ML-DFT-r2SCAN gives Sm5Tl3Cd5Hg2 (#69) a R(650 nm) of 57 %.
ML-DFT-r2SCAN gives Sc2PtIn3 (#194) a R(650 nm) of 52 %.
ML-DFT-r2SCAN gives MnNi6W (#187) a R(650 nm) of 62 %.
ML-DFT-r2SCAN gives Ca2PdPt2 (#71) a R(650 nm) of 47 %.
ML-DFT-r2SCAN predicts that MgCo2Zn (P4mm) has a R(650 nm) of 61 %.
ML-DFT-r2SCAN gives Nb3Cu2Ag2 (#69) a R(650 nm) of 63 %.
ML-DFT-r2SCAN predicts that SrAg4Ge2 (#65) has a R(650 nm) of 54 %.
ML-DFT-r2SCAN gives Y3Ga5B4Pt5 (#148) a R(650 nm) of 51 %.
ML-DFT-r2SCAN gives CoPdAgGa (#216) a R(650 nm) of 65 %.
ML-DFT-r2SCAN predicts that VPt6Zn (#123) has a R(650 nm) of 66 %.
ML-DFT-r2SCAN predicts that Ti2PdCu (#123) has a R(650 nm) of 57 %.
ML-DFT-r2SCAN gives Y3Al3InAg2 (#174) a R(650 nm) of 55 %.
ML-DFT-r2SCAN gives YMg11Pd3W4 (#164) a R(650 nm) of 59 %.
ML-DFT-r2SCAN gives CoY2MnS4 (#10) a R(650 nm) of 27 %.
ML-DFT-r2SCAN predicts that B9Mo8O3 (I-4m2) has a R(650 nm) of 55 %.
ML-DFT-r2SCAN gives CaNb5In2 (#55) a R(650 nm) of 57 %.
ML-DFT-r2SCAN gives LaTiInAl (#216) a R(650 nm) of 56 %.
ML-DFT-r2SCAN gives SPdAl2 (#123) a R(650 nm) of 54 %.
ML-DFT-r2SCAN gives Tb5Mo2N7 (#221) a R(650 nm) of 41 %.
ML-DFT-r2SCAN predicts that Ca2YF2 (#139) has a R(650 nm) of 51 %.
ML-DFT-r2SCAN predicts that Sr8Zn2Ag3Ru3 (#87) has a R(650 nm) of 53 %.
ML-DFT-r2SCAN gives Nb2CoRh5 (#139) a R(650 nm) of 64 %.
ML-DFT-r2SCAN gives YFe4Sb (#216) a R(650 nm) of 58 %.
ML-DFT-r2SCAN predicts that YRhGa6 (#123) has a R(650 nm) of 57 %.
ML-DFT-r2SCAN predicts that Zn2Ga3Al6 (#166) has a R(650 nm) of 91 %.
ML-DFT-r2SCAN gives La7Sc7Nb7Fe5W (#63) a R(650 nm) of 59 %.
ML-DFT-r2SCAN predicts that Sc3TaAl6Co8Ru6 (#4) has a R(650 nm) of 55 %.
ML-DFT-r2SCAN gives Li2PdSi (#194) a R(650 nm) of 73 %.
ML-DFT-r2SCAN gives LiSi2Ge (Fm-3m) a R(650 nm) of 37 %.
ML-r2SCAN+rVV10 gives Mg2PtGaN (Cm) a R(650 nm) of 50 %.
ML-DFT-r2SCAN predicts that Sr2PtIn6Si4 (#166) has a R(650 nm) of 54 %.
ML-DFT-r2SCAN gives FeAl2Ge (#194) a R(650 nm) of 50 %.